# Properties predicted by machine learning for real and hypothetical materials

Calculations on monoclinic Fe8Sb8TaU3V4 (Pm) with ML-r2SCAN+rVV10 yield a spin-orbit-corrected cohesive energy E_coh of 4.47 eV atom⁻¹.
Calculations on ScCoPd2 (P4/mmm) with ML-r²SCAN yield an interband imaginary permittivity ε″ at 1.25 eV of 22.7.
Calculations on orthorhombic In2STe2 (Imm2) with ML-r²SCAN yield a maximum longitudinal piezoelectric strain constant of 10.2 pC/N.
With ML-r2SCAN+rVV10 with HSE06 band edges, we obtain for yttrium oxyorthogermanate (10-1) on silicon(110), coincidence cell 4 a conduction band offset (Y2GeO5 relative to Si) of 0.98 eV.
Calculations on monoclinic Cu4O3Zn (P21/c) with ML-r²SCAN yield an E_form (SOC) of -0.72 eV atom⁻¹.
With ML-r²SCAN, we obtain for Fe5Rh6Ga (Cmmm) a density of states at the Fermi level of 0.502 per eV per atom.
Calculations on rhombohedral BiHgSbSr (R3m) with ML-r2SCAN+rVV10 yield a 650 nm reflectance of 47.8 %.
With ML-r2SCAN+rVV10, we obtain for TlBa (P4/mmm) a Poisson's ratio of 0.254.
Calculations on rhombohedral Br6H2InNa (R-3) with ML-r2SCAN+rVV10 shifted to the HSE06 gap yield a n(589 nm) of 1.89.
With ML-r²SCAN, we obtain for orthorhombic O8Sn2Te3 (Cmcm) a cohesive energy of 3.93 eV atom⁻¹.
With ML-r2SCAN+rVV10 and r2SCAN, we obtain for monoclinic Bi4Ge2S13Ti2 (C2) a largest longitudinal component of the piezoelectric stress tensor in any direction of 1.32 C/m2.
Calculations on MoNiPt6 (C2/m) with ML-r²SCAN yield a ρ × λ (worst axis) of 15.9 ×10⁻¹⁶ Ω m².